A fitted model's guesses for materials that may not exist (not simulated directly):

1. MgGeO3(0001) surface [R-3]: ML-r2SCAN ionization potential (IP) 5.74 eV